Estimates for ideal, clean interfaces

With surrogate r2SCAN+rVV10, we obtain for Pm-3m MgAg(100) on F-43m InP(110) (remark: this method failed a lab check: work of separation) an ideal work of separation (W_sep) of 1.3 J m⁻².